- CsRbLi4S3 (R3, No. 146): ML-r2SCAN hole effective mass mh* 2.12 m0
- YbAg2Sn2 (I4/mmm, No. 139): ML-PBEsol+SOC electron-phonon resistivity at 300 K 16.6 μΩ·cm
- ScTi3C4 (Cmmm), (201) surface: ML-RPBE RPBE ΔE_ads(*N) -0.84 eV
- In0.5Al0.5N0.875P0.125/InAs heterojunction (substrate: GaSb(110)): ML-HSE06+SOC (remark: this method failed a lab check) valence-band edge of In0.5Al0.5N0.875P0.125 above that of InAs -0.53 eV
- amorphous In60Sn37Ga3 oxide: ML-r2SCAN (remark: a learned potential made the glass) εs 15.6
- W2Au3Zn (P4/mmm, No. 123): ML-r2SCAN plasma energy ħω_p 5.85 eV
- CoAl(110) in contact with LiGaO2(010): ML-r²SCAN+rVV10 (remark: this method failed a lab check) W_sep 1.54 J m-2
- amorphous Ti62La21Si17 oxide: ML-r²SCAN+rVV10 (remark: a learned potential made the glass) volumetric mass density 4.29 g/cm^3
- a-Ta0.48B0.29Al0.23O1.98: ML-r²SCAN+rVV10 (remark: a learned potential made the glass) per-atom formation energy -2.91 eV/atom
- P42/nmc Zn3P2(001)/P21/c La2Si2O7(001) heterostructure, coincidence cell 2: ML-r²SCAN+rVV10 with HSE06 band edges valence-band edge of Zn3P2 above that of La2Si2O7 4.19 eV
- BaSr3Si4O12 (P4/mmm, No. 123), vacancy-mediated Ba self-diffusion, ion charge: 2, path: the easiest: ML-HSE06 on a learned potential's paths barrier height for migration 3.04 eV
- CaNiBiN (P4/nmm, No. 129): ML-r2SCAN predicted band gap 0.00 eV
- amorphous SiO2/HfO2 with an oxide layer of 75% Bi and 25% B: ML-r2SCAN (remark: a learned potential made the glass; this method failed a lab check; the HfO2 is largely crystalline) gate threshold voltage shift -0.702 V
- ZrMoAl(132) slab (Cmcm, No. 63): ML-r2SCAN surface energy 2.17 J m-2
- HfTaIr2SnAs (P-4m2), (112) surface: ML-r2SCAN surface energy 2.05 J m-2
- a-C-Si-H (26 at.% Si and 15 at.% H, balance C, 1.795 g/cc): ML-r2SCAN (remark: a learned potential made the glass) εs 9.1
- a-Si0.34Se0.66: an ML model of a learned potential volumetric mass density 3.00 g/cm^3
- MgV4Se8 (C2/m): ML-r²SCAN+U shear elastic modulus 31.3 GPa
- a-HfAlZrOxNy (Hf:Al:Zr = 60:21:19, O:N = 44:56): ML-r²SCAN+rVV10 (remark: a learned potential made the glass) Young's modulus 163 GPa
- Zr3Be2C4 (R-3m, No. 166): ML-r2SCAN electron-phonon resistivity at 300 K 17.1 μΩ·cm
- amorphous Ni51Si31P12Nb6 oxide: ML-r²SCAN+rVV10 (remark: a learned potential made the glass) per-atom formation energy -2.39 eV/atom
- Pt5Ag4 (P-3m1, No. 164): ML-r²SCAN+rVV10 formation enthalpy -0.05 eV/atom
- ZrSiSe/PtS2 monolayer junction: ML-r²SCAN+rVV10 with HSE06 band edges (remark: this method failed a lab check) Schottky barrier Φn 0.79 eV
- Pt3Sn(111) in contact with MoB(112): ML-r²SCAN+rVV10 (remark: this method failed a lab check) W_sep 3.51 J m-2